La1 Pd3 Sc2 (I4₁md, #109) | ML-r²SCAN | plasma frequency: 3.8 eV
monoclinic Ni₃Sn₄(100)/trigonal MgBr₂(0001) | ML-r²SCAN+rVV10 with HSE06 band edges (remark: this method failed a lab check) | electron barrier: 1.1 eV
Si0.53125Ge0.46875/Si0.21875Ge0.78125 on Si0.21875Ge0.78125(001) | ML-HSE06+SOC (remark: this method failed a lab check) | hole barrier from the first layer into the second: -0.2 eV
amorphous In79Ga17Zn4 oxide | ML-r²SCAN+rVV10 (remark: a learned potential made the glass) | Young's modulus: 109 GPa
ML MoTe₂ supported on VS₂ | ML-r²SCAN+rVV10 with HSE06 band edges (remark: this method failed a lab check) | electron barrier: 1.3 eV
In1 Na1 S1 Se1 (I2₁2₁2₁, #24) | ML-G0W0 with spin-orbit coupling | predicted band gap: 3.2 eV
W2Pd3 (C2/m) | ML-r²SCAN | phonon-limited resistivity at 300 K: 33 μΩ cm
Au3 Bi5 Na2 (Cmc2₁, #36) | ML-r²SCAN+rVV10 | shear modulus: 12 GPa
Lu1 O4 Ta1 (P2/c, #13), copper interstitial | an ML model of the study of a defect (r²SCAN, against HSE06's band edges) (remark: further charges may be stable) | defect's formation energy in mid-gap, under the growth that favours it: 2.5 eV
amorphous Sr₀.₅₉Si₀.₄₁O₁.₀₈N₀.₂₂ | an ML model of a learned potential | density: 3.9 g/cm³
K1 Te2 V1 (R3̄m, #166) | ML-r²SCAN+rVV10 | bulk modulus: 37 GPa
As2 Ge1 O7(201) surface (Fm3̄, #202), from the bulk band edges | ML-HSE | ionization energy: 10.4 eV